Ta$_{2}$TiSi$_{18}$Mo$_{6}$ [P1, #1], (1$\bar{1}$0)-oriented surface by an ML model of the study of adsorption in HSE06+D4 (starting from r2SCAN's structures) => adsorption energy E$_{ads}$ of OH calculated using HSE06 with the D4 dispersion correction -1.22 eV
intermetallic Ni$_{5}$Cu$_{2}$Sn [I4/mmm, #139], (103)-oriented surface by ML-RPBE => C adsorption energy (RPBE) 1.87 eV
titanium tantalum carbide Ti$_{2}$TaC [Cmmm, #65], (101)-oriented surface by ML-DFT-r2SCAN => E$_{ads}$ of CO (r2SCAN) -3.68 eV
SiAlNi [Imma], (011) surface by ML-RPBE => N adsorption energy (RPBE) -0.06 eV
intermetallic SrGa$_{4}$Al$_{2}$ [Immm, #71], (101)-oriented surface by ML-DFT-r2SCAN => E$_{ads}$ of CO (r2SCAN) -0.72 eV
Li2Ta3Al7O2 [Pmma], (001) surface by ML-RPBE => H adsorption energy (RPBE) -0.22 eV
intermetallic Ba$_{2}$Sr$_{4}$Ca$_{3}$ [C2/m, #12], (001)-oriented surface by ML-RPBE => ΔE_CO* (RPBE) -1.15 eV
Y4Rh7As6 [Im-3m], (111) surface by an ML model of the study of adsorption in HSE06+D4 (starting from r2SCAN's structures) => adsorption energy ΔE_H calculated with HSE06+D4 -0.72 eV
Zr$_{4}$MoGeSb$_{2}$ [I4/mcm, #140], (112)-oriented surface by ML-RPBE => N adsorption energy (RPBE) -2.16 eV
zirconium aluminum carbide Zr$_{2}$Al$_{4}$C$_{5}$ [R$\bar{3}$m, #166], (0001)-oriented surface by ML-RPBE => H adsorption energy (RPBE) -0.18 eV
intermetallic ScMn$_{2}$ [Fd$\bar{3}$m, #227], (311)-oriented surface by ML-RPBE => H adsorption energy (RPBE) -0.78 eV
titanium molybdenum carbide Ti$_{3}$MoC$_{4}$ [Cmmm, #65], (201)-oriented surface by ML-RPBE => ΔE_CO* (RPBE) -0.67 eV